Surrogate-model predictions for known or invented materials.

ML-DFT-HSE06 gives Li2Nb4O11 (C2/m) a predicted band gap of 4.15 eV.
ML-DFT-HSE06 predicts that Ac4O10SnTi (Pnma) has a predicted band gap of 4.60 eV.
ML-DFT-HSE06 predicts that AgO3Se (P2_1/c) has an electronic permittivity of 3.55.
ML-r²SCAN+rVV10, quasi-harmonic to first order gives K6O4Sr (P6_3mc) a mean linear thermal expansion at 300 K by r2SCAN of 21.4 10⁻⁶/K.
ML-r²SCAN+rVV10 gives amorphous tantalum yttrium oxynitride (Ta0.69Y0.31O1.593N0.398) (remark: a learned potential made the glass) a density of 7.59 g/cm³.
ML-r²SCAN+rVV10 gives Ba3Zn2S10 (Pa-3) (at 300 K) an isotopically pure lattice thermal conductivity of 0.96 W/(m K).
ML-DFT-HSE06 gives a vacant Te site in Cs2HfTe3 (Cmcm) (remark: further charges may be stable) a transition level above valence band (0/-1) of 1.83 eV.
ML-r²SCAN with HSE06's shift gives a-Al0.52Ti0.39Nb0.09Ox (remark: a learned potential made the glass; this method failed a lab check) a predicted Tauc gap of 4.21 eV.
ML-DFT-r2SCAN predicts that Nb4AlGeC2 (P-6m2) has a plasma frequency of 4.25 eV.
ML-r²SCAN+rVV10 predicts that AgP5Sc2TiZr (R-3m) has a shear modulus of 49 GPa.
ML-DFT-r2SCAN gives Ba3NiCu2 (Pcca) a predicted band gap of 0.00 eV.
ML-G0W0 with spin-orbit coupling gives LiKPbSnBr2Cl4 (P21/m) a predicted band gap of 4.43 eV.